Surrogate-model predictions

surrogate r2SCAN+rVV10 predicts that Al₃Sc(111) bonded to rutile-structured TiO₂(100) (remark: this method failed a lab check: a work of adhesion's change between two substrates) has an interfacial work of separation of 1.19 J/m².

surrogate r2SCAN+rVV10 predicts that Pm-3m TmMg(110) on Im-3m Ta(110) has an interfacial work of separation of 3.14 J/m².